A fitted model's guesses for possibly hypothetical materials (not first-principles results).

[ML-HSE06] AlFe9Co2O18 (space group P-4m2): predicted energy gap = 2.7 eV
[ML-r²SCAN+U] Ca1 Fe1 Gd1 O4 (space group P4/nmm): shear modulus = 71 GPa